Tl$_2$ZnSiTe$_4$ (space group I$\bar{4}$), tellurium monovacancy by ML-r2SCAN+rVV10 with HSE06 band edges (remark: further charges may be stable) → acceptor ionization energy (0/−1) 1.00 eV
TlAlGeO$_3$ (space group P2$_1$/m), thallium monovacancy by ML-r2SCAN with HSE06 band edges (remark: further charges may be stable) → acceptor ionization energy (0/−1) 0.11 eV
scandium tantalate (space group Pnc2), substitutional tungsten on the tantalum site by ML-r2SCAN with HSE06 band edges (remark: further charges may be stable) → acceptor ionization energy (0/−1) 4.40 eV
Rb$_2$Bi$_2$(SeO$_3$)$_3$F$_2$ (space group Cm), substitutional lead on the bismuth site by ML-r2SCAN with HSE06 band edges (remark: further charges may be stable) → acceptor ionization energy (0/−1) 1.08 eV